Rough figures, taken from calculations and perturbed at random.

What does approximate HSE06 give for the association energy for neutral defects (> 0 is attractive) of the (Si_Ga–S_As) defect complex in CuAu-I ordered In0.5Ga0.5As (#115, ordered alloy structure)? -0.21 eV.
Result for Al- or Ga-site Si at the Al0.25Ga0.75As-on-GaAs(001) interface (sheet concentration of 0.78×10¹⁴ atoms/cm²), approximate r2SCAN level, impurity segregation energy (interface minus bulk Al0.25Ga0.75As): -0.02 eV.
For In migration by the vacancy mechanism in BAs (F-43m, zinc-blende, on B's site, paired with a vacancy of B, charge -3) (remark: The r2SCAN search in 216 sites also met a path whose top is at only about 3.4 eV), the highest TS energy among impurity hops at the approximate r2SCAN level of theory is about 1.18 eV.
For reference, the approximate HSE06 conduction-band offset (AlN minus GaN) for the AlN/GaN(0001) interface is 1.62 eV.
Q: What is the approximate r2SCAN (VASP, relaxed) E_seg relative to the bulk for Se for Si in plane 2 (site 4, with 1 Ni, 2 Ge and 2 Si as neighbours) at a contact of amorphous Ni0.50(Si,Ge)0.50 on Si0.5Ge0.5, sample 4? A: -2.1 eV.
The entry for the (Si_C–N_C) defect complex in diamond (C) records the approximate HSE06 ε(0/1-) − Ev as 4.5 eV.
For a R-3m PdCoO2(01-12)/Pbcn Mo2C(101) stack, the interfacial work of separation expected from approximate r2SCAN+rVV10 is about 3.0 J m-2.
Approximate r2SCAN puts the highest TS energy among impurity hops for diffusion of Au-site Ti via Au vacancies in fcc Au (#225) at about 1.0 eV.
